# Predictions of a model fitted to DFT for real and hypothetical materials (not simulated directly)

With ML-r2SCAN, we obtain for a hafnium monosilicide contact to Ga2AsP(001) an interface energy of 0.8 J/m². With ML-r2SCAN, we obtain for the (104) surface of Cu1 Fe3 P4 (#123) a work function of 4.9 eV. Calculations on Bi4 Sb7 Sr28 Te1 (#38) with ML-r2SCAN yield a plasma frequency of 1.0 eV. Calculations on Ba1 Be2 Cu4 O20 P3 Ti2 (#3) with ML-r²SCAN+U yield a bulk modulus of 132 GPa. With ML-HSE06, we obtain for YHfNiO6 (P212121) a static dielectric constant of 18. Calculations on interstitial magnesium diffusion in Mg1 O6 Ru2 (#162) (ion charge: 2, path: the easiest) with ML-HSE06 on a learned potential's paths yield a migration barrier of 1.2 eV. Calculations on bilayer Cd(OH)2 with ML-r²SCAN+rVV10 (remark: this method failed a lab check) yield a work of separation of 0.55 J/m². Calculations on the (11-2) surface of Be3 Ge1 Mo2 Ta2 W6 (#3) with ML-r2SCAN yield a surface energy of 3.1 J/m². With ML-r²SCAN+rVV10 with HSE06 band edges, we obtain for an iridium oxide (110)/silicon(110) Schottky contact, coincidence cell 4 (remark: this method failed a lab check) an electron barrier of 0.6 eV. Calculations on interstitial Cu in Mg2Ti3O8 (P63mc) with an ML model of the study of a defect (r²SCAN, against HSE06's band edges) (remark: further charges may be stable) yield a defect's formation energy in mid-gap, under the growth that favours it of -0.2 eV. With ML-r2SCAN, we obtain for the (20-1) surface of As2 Ca8 S5 (#12) a surface energy of 0.5 J/m². With ML-r²SCAN+rVV10, we obtain for the (011) surface of Ba1 Ge1 Li2 S4 (#40) an ionization potential of 5.3 eV.